Estimates from a network trained on simulations for real and hypothetical materials (not calculations)

* orthorhombic Ca2SrS4 (Pbam): ML-r2SCAN+rVV10, quasi-harmonic to first order mean linear thermal expansion coefficient at 300 K from r2SCAN 15 ppm/°C
* Zn(0001) on SrF2(111) (fluorite structure): ML-r2SCAN+rVV10 with HSE06 band edges electron injection barrier 3.4 eV
* orthorhombic BaSrZnS3 (Pnma): ML-r2SCAN+rVV10 m_h 1.2 m_0
* tetragonal CdZnSi2As4 (I-4): ML-r2SCAN static dielectric constant ε_0 13
* triclinic Na3ZrTlTe2O8 (P-1): ML-r2SCAN clamped-ion permittivity ε_∞ computed with the r2SCAN functional 3.9
* In2O3(0001) (corundum structure)–Co(0001) interface: ML-r2SCAN+rVV10 (remark: this method failed a lab check) work of separation 1.4 J m⁻²
* monoclinic GeSb2PbC2O11 (P2_1): ML-r2SCAN+rVV10 electron effective mass 1.3 m_0
* Co host with Mn solute at T = 600 K: ML-r2SCAN ΔG_seg at grain boundaries -0.3 eV
* hexagonal YNAs (P6_3/mmc): ML-r2SCAN ρ(300 K) 52 uOhm cm
* Mg5Ga4Cu (P4/mmm): ML-r2SCAN formation energy per atom -0.1 eV atom⁻¹
* glassy Zn24Ge31Se45: ML-r2SCAN+rVV10 (remark: a learned potential made the glass) elastic modulus (E) 38 GPa
* orthorhombic AuScPd2 (Pmc2_1): ML-r2SCAN formation energy per atom -0.8 eV atom⁻¹